Surrogate-model predictions

formula & theory & work of separation (WoS) [J/m^2] \\
\hline
Pnnm CaCl$_{2}$ (010)/Fm-3m Cs$_{2}$TeCl$_{6}$ (110) & surrogate r2SCAN+rVV10 & 0.21 \\